| compound | theory | remark | separation work [J m-2] |
|---|---|---|---|
| film of cubic HoTe(100) on anti-Ruddlesden-Popper Na4OI2(001) | ML-r²SCAN+rVV10 | this method failed a lab check | 0.3 |
| film of cubic NaBr(100) on tetragonal AgAlSe2(101) | ML-r²SCAN+rVV10 | this method failed a lab check | 0.3 |
| Ia-3 Lu2O3(110) on Fm-3m HfO2(111), fit 2 | ML-r²SCAN+rVV10 | this method failed a lab check | 2.1 |
| film of cubic ZnTe(110) on cubic ZrN(100) | ML-r²SCAN+rVV10 | this method failed a lab check | 0.9 |
| film of trigonal SrMg2N2(0001) on cubic ZrO2(111) | ML-r²SCAN+rVV10 | this method failed a lab check | 1.1 |
| I4/mcm BaTe2(112) on Pnma NiSi(001) | ML-r²SCAN+rVV10 | this method failed a lab check | 1.3 |
| Pm-3m Sc3InN(111) on R-3c AlF3(0001) | ML-r²SCAN+rVV10 | this method failed a lab check | 2.0 |
| film of tetragonal LaOCl(001) on rhombohedral RbErS2(10-14) | ML-r²SCAN+rVV10 | this method failed a lab check | 0.5 |
| film of A15 W(100) on cubic Bi2Sn2O7(110) | ML-r²SCAN+rVV10 | this method failed a lab check | 2.8 |
| Im-3m Cr(100) on Cmcm Ta3N5(001) | ML-r²SCAN+rVV10 | this method failed a lab check | 3.0 |
| film of trigonal Sm2O2Se(01-11) on bixbyite Lu2O3(110) | ML-r²SCAN+rVV10 | this method failed a lab check | 1.3 |
| P4/nmm PbClF(001) on Fm-3m Ar(100) | ML-r²SCAN+rVV10 | this method failed a lab check | 0.1 |
| film of hexagonal CdSe(10-10) on cubic HfO2(110) | ML-r²SCAN+rVV10 | this method failed a lab check | 0.7 |
| film of cubic AuZn(110) on CaSn5(10-10) (P6/mmm) | ML-r²SCAN+rVV10 | this method failed a lab check | 1.4 |
| film of cubic HfRu(111) on trigonal La2O2S(0001) | ML-r²SCAN+rVV10 | this method failed a lab check | 2.1 |
| film of rhombohedral NaHoS2(0001) on rhombohedral MgAl2Se4(0001) | ML-r²SCAN+rVV10 | this method failed a lab check | 0.2 |